crystal  space group  case  theory  remark  midgap formation energy [eV]
BrMoNdO4  P-1  Pd-on-O substitution, at the defect's most favorable μ limit  ML-r2SCAN with HSE06 band edges  further charges may be stable  2.86